ScRh3 on H-terminated diamond(110); ML-r2SCAN with HSE06 band edges (remark: this method failed a lab check); electron barrier height 4.63 eV
Mg3Zn3InAgAu5 (space group Cm); ML-r2SCAN meta-GGA; estimated E_g 0.00 eV
ABW-type RbAlSiO4, In_Si center; ML-r2SCAN with HSE06 band edges (remark: further charges may be stable); charge-state transition level (0/-1) referenced to the VBM 2.29 eV
Fm-3m PtIn2(110) on C2/c PrNbO4(010); ML-r2SCAN+rVV10 with HSE06 band edges (remark: this method failed a lab check; 4f levels left out); electron barrier height 0.99 eV